Properties predicted by machine learning.

compound; symmetry; theory; result
Sr3TeSeO; P21; ML-r²SCAN shifted to the HSE06 gap; refractive index at 589 nm (along c) 2.3
Li12Co8SnPt3; P-1, no. 2; ML-DFT (r2SCAN); Young's modulus 91 GPa